Surrogate-model predictions

* FeCo(110) on top of AgCoO2(10-10): surrogate r²SCAN+rVV10 (remark: this method failed a lab check: work of separation) work of separation 2.37 J/m²
* Pnma Sr3SiO(100) on Fm-3m Cs2ZrCl6(110): surrogate r²SCAN+rVV10 work of separation 0.43 J/m²
* Pnma LaCrO3(001) on R3c ZnSnO3(11-20): surrogate r²SCAN+rVV10 work of separation 3 J/m²
* ScRh3(111) on top of LiRhO2(0001): surrogate r²SCAN+rVV10 (remark: this method failed a lab check: work of separation) work of separation 1.22 J/m²
* LuIr2(100) on top of t-HfO2(100): surrogate r²SCAN+rVV10 (remark: this method failed a lab check: work of separation) work of separation 2.42 J/m²
* Cs2HgO2(001) on top of BiSe2(10-1): surrogate r²SCAN+rVV10 work of separation 0.47 J/m²
* R-3c Zr3O(0001) on R-3m Ba3P2O8(0001): surrogate r²SCAN+rVV10 (remark: this method failed a lab check: work of separation) work of separation 0.55 J/m²
* Ru5Si3(100) on top of ScSe(100): surrogate r²SCAN+rVV10 work of separation 2.54 J/m²
* Ta2C(10-10) on top of Se(10-10): surrogate r²SCAN+rVV10 (remark: this method failed a lab check: work of separation) work of separation 5.05 J/m²
* Ba(110)/Sr-terminated SrSnO3(010) interface: surrogate r²SCAN+rVV10 (remark: this method failed a lab check: a work of adhesion's change between two substrates) work of separation 1.07 J/m²
* PtGe2(010) on top of Ru2Si(100): surrogate r²SCAN+rVV10 work of separation 3.62 J/m²
* Fm-3m Pd(100) on Cmmm Ta5B6(111): surrogate r²SCAN+rVV10 work of separation 4.41 J/m²